These calculated values have been blurred a little, so none is exact

Calculations on Ta occupying one Hf site immediately neighbouring the N_O substitutional defect in monoclinic HfO2 with approximate HSE06 (remark: N_O–Ta_Hf(+6) has rearranged away from the named sites; N_O–Ta_Hf(+6) may not be converged; the host may rearrange around N_O–Ta_Hf(+5)) yield a ε(+6/+5) referenced to the valence band edge of 0.61 eV.